Estimates from a network trained on simulations for real and hypothetical materials (not simulated directly)

PbSn₁₅S₃₂(0001) surface (R3̄m) by ML-DFT-r2SCAN → ionization potential (IP) 6.64 eV
CaPt(110) surface (Pm3̄m) by ML-DFT-r2SCAN → surface energy σ 0.85 J m-2
Li₂TiO₃ (C2/c) by ML-DFT-r2SCAN → static ε_r 35.5
La2O3 (P-3m1), Co on La's site by ML-r2SCAN with HSE06 band edges (remark: further charges may be stable) → transition level ε(0/-) measured from the VBM 2.45 eV
Eu₃WO₆(InO₃) (P6₃) by ML-DFT-r2SCAN → K_0 138 GPa
amorphous Te₅₆Ge₂₀Se₁₇Ti₇ by ML-r2SCAN+D3 (remark: a learned potential made the glass) → formation energy per atom (ΔE_f) -0.06 eV per atom
Fe₂Ga₂In (P3̄m1), pair of Ga_In and In_Ga antisite defects, charge: 0 by ML-DFT-r2SCAN → antisite pair formation energy (nearby sites) 0.25 eV
Ca3LaP3 (P213), (110) surface, from the bulk band edges by ML-r2SCAN+rVV10 → ionization potential (IP) 3.65 eV